Machine-learned estimates follow: all values approximate what the named method would give, and none is a calculation or measurement. Some random noise has been added.

Note on Mo(110) in contact with TiN(110) across an interface containing 2/3 ML of Cl (remark: not checked against measurements): impurity-modified work of separation with estimated r2SCAN is 1.03 J m⁻².
With the estimated HSE06 functional, the association energy (> 0 is attractive) for neutral defects for Cd(Ge)–Cl(Ge) in diamond-cubic Ge works out to 2.2 eV.
Evaluating the interface segregation energy for an interstitial Li atom at the boundary between Ge(001) and a film of IrSn (relaxed from COD 1522618) (remark: an idealized interface) with estimated r2SCAN gives about -1.1 eV.
The table lists the estimated HSE06 binding energy (positive if they attract) (between neutral defects) for a pair made of a tin-for-strontium substitution and a strontium-site vacancy in tetragonal STO (I4/mcm, no. 140) as 2.4 eV.
Within the estimated r2SCAN approximation, the solute segregation energy (energy with the dopant at its preferred interface site less that with it in the semiconductor) for ZrSi on Si(110) with Be on a host lattice site at the interface (remark: an idealized interface) takes the value -2.2 eV.
Modelling the Cu(001)/TaN-terminated Ta2N(-12-11) boundary decorated with 3.9 atoms of Mn per square nanometre (remark: not checked against measurements) with estimated r2SCAN, one finds that the work of separation is about 3.3 J m⁻².
Density functional theory with estimated r2SCAN puts the interfacial dopant segregation energy for substitutional B at the interface between Ni3B and Si(110) (remark: an idealized interface) at -0.9 eV.
If estimated HSE06 is used for a pair made of substitutional silicon on the germanium site and an oxygen vacancy (SiGe–VO) in rutile germanium dioxide, the resulting binding energy for neutral defects (> 0 is attractive) is 0.0 eV.
The relaxed interfacial work of separation for the Pt(001)/α-cristobalite-structured SiO2(101) junction incorporating a sheet density of 5.7e14 Cl atoms per cm² (remark: this method failed a lab check: a work of adhesion's change between two substrates), according to estimated r2SCAN+rVV10, is 0.5 J m⁻².
With the estimated r2SCAN functional, the relaxed work of separation for an interface holding 2.1 atoms of Mg per square nanometre between Mo(110) and rock salt-structured TaN(001) (remark: not checked against measurements) works out to 2.6 J m⁻².
The estimated HSE06 interstitial trapping energy for a vacancy whose nearest neighbours include one Zn in germanium (Ge) with Co at an interstitial site attached (remark: all defects neutral) is 3.18 eV.
When the Al(111)/AlF3(01-12) junction incorporating H at a dose of 1.1e15 cm^-2 (remark: not checked against measurements) is treated with estimated r2SCAN, the relaxed work of adhesion is 0.38 J m⁻².
With exchange and correlation described by estimated r2SCAN, the interface segregation energy (referenced to the dopant inside the semiconductor, negative if the best interface site attracts it) for the Be-on-Si substitution at the interface of SiGe(001) with an overlayer of IrSi (remark: an idealized interface) is -1.0 eV.
Estimated HSE06 | an interstitial Li atom paired with Si substituting for S in tungstenite (tungsten disulphide) (#194) | binding energy (positive if they attract) (between neutral defects) | 1.2 eV
